# A fitted model's guesses for real and hypothetical materials (not first-principles results)

Y2CuHfO6 in P1 by ML-DFT-r2SCAN -> conduction-band effective mass 10.5 m_0
In0.625Ga0.375P0.625Sb0.375/GaSb heterojunction, coherently strained to (001)-oriented MgS by ML-HSE06+SOC (remark: this method failed a lab check) -> conduction band discontinuity ΔEc (positive if higher in the second layer) 0.18 eV
S2SiO5 in R-3c by ML-DFT-r2SCAN -> ΔEf -1.56 eV per atom
AgNiF6 in R-3 by ML-r2SCAN+U (remark: without LO-TO splitting) -> highest optical phonon frequency at Γ 557 1/cm
C3YSn12 in P4/mmm by ML-DFT-r2SCAN -> bulk modulus 61 GPa
(100)-oriented orthorhombic antiperovskite Ba3SiO surface, from the bulk band edges by ML-DFT-HSE06 -> ionization potential (IP) 1.76 eV
monolayer SnSe on a RuAl (110) electrode by ML-r2SCAN+rVV10 with HSE06 band edges (remark: this method failed a lab check) -> Schottky barrier Φn 0.69 eV
GeAs2Te4 in R-3m, neutral Te vacancy, Te-rich by ML-r2SCAN+rVV10 -> E_form 1.25 eV
amorphous La38Ta32Si25Ti5 oxynitride with 23% N by an ML model of a learned potential -> mass per unit volume 6.05 g/cc
Zr3Zn in Pm-3m by ML-r2SCAN+rVV10 -> bulk modulus 103 GPa
K2Cd(PO4)F in Pnma by ML-DFT-r2SCAN -> effective hole mass 3.5 m_0
YNi2B2Fe in I4mm by ML-DFT-r2SCAN -> αV/3 at 300 K 9.1 ×10⁻⁶ K⁻¹